Every entry in this file is a machine-learned estimate of what the listed functional would return, not a calculated or measured result. Some random noise has been added.

For a nearest-neighbor Au_Si–Y_Si pair in Si-I, the binding energy (positive if they attract) (between neutral defects) at the surrogate HSE06 level of theory is 1.45 eV.
If surrogate HSE06 is used for the nitrogen interstitial attached to a cluster of two Ga substituted next to a vacancy in diamond-cubic Ge (Fd-3m), the resulting interstitial binding energy (relative to the existing neutral cluster and a distant neutral interstitial, positive if bound) is 4.7 eV.
With the surrogate HSE06 functional, the E_bind (isolated defects minus complex) for neutral pair from neutral constituents for an O_Si-O_Si pair in zincblende SiGe (modeled as an ordered alloy) works out to 1.15 eV.
The surrogate HSE06 value of the complex binding energy (positive if bound) for neutral pair from neutral constituents for interstitial Cu next to S incorporated on the Ge sublattice in zinc-blende Si<sub>0.5</sub>Ge<sub>0.5</sub> (ordered arrangement of the alloy atoms) is 0.98 eV.
Surrogate HSE06 association energy for neutral defects (positive means attraction) for Fe on Ge's site next to Te on Ge's site in diamond-cubic Ge (Fd-3m): 2.0 eV.
The surrogate HSE06 incremental interstitial binding energy for interstitial tungsten held at the Te2V complex in diamond cubic Si (remark: all defects neutral) is 2.1 eV.
